These calculated values have been blurred a little, so none is exact

Q: What does approximate DFT-HSE06 give for the Ca_Hf–Ti_Hf complex in monoclinic HfO₂ [P2₁/c]?
A: The (-2/-3) level's depth below the conduction band minimum is 1.03 eV.

Task: estimate the approximate DFT-r2SCAN result for vacancy-mediated indium diffusion on the magnesium sublattice in MgO (q=-1).
Answer: energy barrier for three-dimensional migration 2.78 eV